Estimated by a model fitted to DFT

{"compound": "monoclinic HfO2", "space_group": "P21/c", "system": "La on Hf's site next to interstitial Mn", "method": "ML-estimated HSE", "remark": "shallow levels aren't counted", "transition level ε(3+/2+) measured from the VBM [eV]": 1.65}
{"compound": "4H-CSi", "system": "substitutional Al impurity at the Si site adjacent to a substitutional Lu impurity at the Si site", "method": "ML-estimated HSE", "complex binding energy for Al(Si)[-] + Lu(Si)[+] ⇌ (Al(Si)–Lu(Si))[0] (isolated defects minus complex) [eV]": 0.56}